Surrogate-model predictions (not simulated directly):

Task: estimate the ML-r2SCAN result for Rh<sub>6</sub>CrHf (#225).
Answer: ε<sub>2</sub> at 0.5 eV excluding the intraband (Drude) term 104

Q: What does ML-r2SCAN give for Co13Pd2 (P42/mnm)?
A: The ε<sub>2</sub> at 0.5 eV excluding the intraband (Drude) term is 94.

Q: What does ML-r²SCAN+rVV10 give for Sc4CrAuSe2 (P2/m)?
A: The ε<sub>2</sub> at 0.5 eV excluding the intraband (Drude) term is 41.4.

Task: estimate the ML-r2SCAN result for CdY<sub>2</sub>C (#225).
Answer: ε<sub>2</sub> at 0.5 eV excluding the intraband (Drude) term 32.8

Q: What does ML-r2SCAN give for RhPt<sub>8</sub>V<sub>4</sub>Sc<sub>3</sub> (#49)?
A: The ε<sub>2</sub> at 0.5 eV excluding the intraband (Drude) term is 70.

Q: What does ML-r2SCAN give for Au<sub>2</sub>PdTi (#59)?
A: The ε<sub>2</sub> at 0.5 eV excluding the intraband (Drude) term is 38.4.

Q: What does ML-r2SCAN give for ZrMnTe (Immm)?
A: The ε<sub>2</sub> at 0.5 eV excluding the intraband (Drude) term is 25.4.

Q: What does ML-r2SCAN give for V<sub>4</sub>Be<sub>2</sub>TaZrC<sub>3</sub> (#189)?
A: The ε<sub>2</sub> at 0.5 eV excluding the intraband (Drude) term is 50.